- InxAl1−xP (x = 0.1875)/GaAs1−xPx (x = 0.875) heterostructure on a (001) GaP substrate: ML-HSE06 + spin-orbit coupling (remark: this method failed a lab check) conduction band offset ΔEc (positive if lower in In0.1875Al0.8125P) 0.53 eV
- C18H28FeN14O2S2 (#2): ML-r2SCAN+rVV10 predicted electronic band gap 2.14 eV